Q: What does ML-r²SCAN+D3 give for a-Ga14As24Se62 (at.%) (remark: a learned potential made the glass)?
A: The ΔE_form is -0.20 eV atom⁻¹.

Q: What does ML-r²SCAN+rVV10 give for a-C13N5Si82 (mass density 1.851 g cm⁻³) (remark: a learned potential made the glass)?
A: The E-modulus is 78 GPa.

Q: What does ML-r²SCAN+rVV10 give for a-HfO2–Ta2O5–B2O3 (52.9 mol% HfO2, 23.5 mol% Ta2O5, 23.5 mol% B2O3) (remark: a learned potential made the glass)?
A: The gravimetric density is 6.79 g cm⁻³.

Q: What does ML-DFT (r2SCAN) give for tetragonal TaMo7Ge8P8 (space group P4mm, no. 99)?
A: The modulus of elasticity in shear is 132 GPa.